Estimates, from a fitted model

# ML-estimated room-temperature thermal conductivity [W/(cm K)]; ML-estimated volume per atom [Å^3]; ML-estimated bulk modulus B [GPa]
Re3S4Cl (P-1) = 0.024 20.9 26.3
CoAgSe₂ = 0.044 18.99 73
arsenic pentaselenide = 0.013 27.0 13.6
ZnSnP₁.₃As₀.₇ = 0.035 23.4 68
GdH0.9Na0.1Br = 0.015 21.2 37.9
TaNbO₅ = 0.030 14.93 124
cubic Li₀.₁₂Ag₀.₈₈BiSe₂ (Fm-3m) = 0.0046 25.0 56
orthorhombic CrSb₁.₈P₀.₂ (Pnnm) = 0.032 21.5 84
AgBi₅Se₈ = 0.0065 27.8 45.0
Mg3S2 = 0.16 19.65 60
cubic Sr₁.₅₆La₀.₄₄CrWO₆ (Fm-3m) = 0.027 12.44 158
CeOSbTe₂ = 0.0073 26.3 49.4
CrSnTe₃ = 0.012 28.8 33.2
InP0.8Sb0.2 = 0.09 27.0 63
Fe₁.₉Mg₀.₁SiO₄ = 0.030 10.82 143
BaCoBi = 0.014 29.9 39.7
Al₀.₈B₀.₂N = 0.13 9.71 218
NbCoSe₂ = 0.030 18.20 65
hexagonal MgNiO₂ (P6₃/mmc) = 0.19 9.28 165
NaHgF₂ = 0.021 15.31 44.0
LiNdSe2 = 0.019 24.4 42.5
cubic Mn₀.₅₂Cd₀.₄₈S (F-43m) = 0.039 23.2 60
Si₃N₃.₆₃₅₈Cl₀.₀₇₄₂O₀.₂₂ = 0.29 11.38 214
Zn₀.₉₅Be₀.₀₅Se = 0.074 22.3 66
BaAsTe = 0.010 34.1 32.3
KAg₅Te₃ = 0.0021 26.1 36.1
SrTi₄N₆ = 0.047 11.70 176
ScLiSb = 0.069 20.2 60
rhombohedral SrAg₄N₂ (R-3m) = 0.012 17.17 75
HfTeP = 0.055 21.5 68
AgSmSe₂ = 0.009 25.0 56
BeSiAs₂ = 0.63 18.75 87